| crystal | space group | method | result |
|---|---|---|---|
| Sr₅Sb₂O₂ | C2/m | ML-r2SCAN | bulk elastic modulus 40 GPa |
| InAs (110) covered by Mg₂Cu | - | ML-r2SCAN | interfacial energy 0.1 J/m^2 |